ML-r²SCAN+U shifted to the HSE06 gap gives SrCoNbO$_5$ (space group C2/c) a birefringence at 589 nm of 0.15.

ML-r²SCAN shifted to the HSE06 gap predicts that CsScHBAs2O9 (space group P-1) has a birefringence at 589 nm of 0.03.

ML-r²SCAN shifted to the HSE06 gap predicts that KSmP$_2$O$_7$ (space group P2$_1$/c) has a birefringence at 589 nm of 0.016.

ML-r²SCAN+rVV10 shifted to the HSE06 gap gives C$_{18}$H$_8$F$_{16}$Br$_2$N$_4$ (space group P2$_1$/c) a birefringence at 589 nm of 0.4.

ML-r²SCAN+U shifted to the HSE06 gap gives Sr$_4$NbGaO$_8$ (space group Cmmm) a birefringence at 589 nm of 0.022.

ML-r²SCAN+U+rVV10 shifted to the HSE06 gap gives CsMnErF$_4$ (space group P2$_1$/m) a birefringence at 589 nm of 0.09.

ML-r²SCAN shifted to the HSE06 gap gives AgPtInO$_4$ (space group Imma) a birefringence at 589 nm of 0.13.

ML-r²SCAN+U shifted to the HSE06 gap gives ZnMnO(ScO$_3$) (space group Pnma) a birefringence at 589 nm of 0.16.

ML-r²SCAN shifted to the HSE06 gap gives ZrSi$_2$O$_6$ (space group C2/c) a birefringence at 589 nm of 0.05.

ML-r²SCAN+rVV10 shifted to the HSE06 gap gives C$_4$H$_8$Cl$_3$GaO (space group P2$_1$/m) a birefringence at 589 nm of 0.05.

ML-r²SCAN shifted to the HSE06 gap predicts that BaP2 (space group P21/c) has a birefringence at 589 nm of 0.7.

ML-r²SCAN shifted to the HSE06 gap predicts that Be$_2$Cu$_9$P$_{12}$O$_{18}$F$_{22}$ (space group Pc) has a birefringence at 589 nm of 0.13.

an ML model of an independent-particle absorption spectrum (r²SCAN, shifted to HSE06's gap) gives CsYMnSn$_2$S$_5$ (space group Cmcm) a birefringence at 589 nm of 0.4.

ML-r²SCAN shifted to the HSE06 gap predicts that Cs$_2$Sb$_2$F$_7$ (space group P$\bar{1}$) has a birefringence at 589 nm of 0.3.

ML-r²SCAN+rVV10 shifted to the HSE06 gap predicts that Mn13H9AlBCl6P (space group P-1) has a birefringence at 589 nm of 0.3.

ML-r²SCAN+rVV10 shifted to the HSE06 gap gives K$_3$NbS$_3$ (space group C2/m) a birefringence at 589 nm of 0.9.

ML-r²SCAN shifted to the HSE06 gap predicts that K$_2$Sr$_3$Si$_3$O$_{10}$ (space group P$\bar{1}$) has a birefringence at 589 nm of 0.011.

ML-r²SCAN shifted to the HSE06 gap gives KNiIO$_6$ (space group P312) a birefringence at 589 nm of 0.4.

ML-r²SCAN+U shifted to the HSE06 gap predicts that Nb2PdO6 (space group P42/mnm) has a birefringence at 589 nm of 0.19.

ML-r²SCAN+rVV10 shifted to the HSE06 gap predicts that Rb$_5$Ga$_3$Se$_7$ (space group P4/nmm) has a birefringence at 589 nm of 0.09.

ML-r²SCAN shifted to the HSE06 gap gives CaSnH$_2$Br$_2$ (space group P4mm) a birefringence at 589 nm of 0.17.

ML-r²SCAN+rVV10 shifted to the HSE06 gap predicts that C$_7$H$_8$O$_2$Ru (space group P1) has a birefringence at 589 nm of 0.11.

ML-r²SCAN+rVV10 shifted to the HSE06 gap predicts that ZnAlAsTe (space group R3m) has a birefringence at 589 nm of 0.04.

ML-r²SCAN+rVV10 shifted to the HSE06 gap predicts that NaZn$_2$InTe$_4$ (space group I$\bar{4}$2m) has a birefringence at 589 nm of 0.06.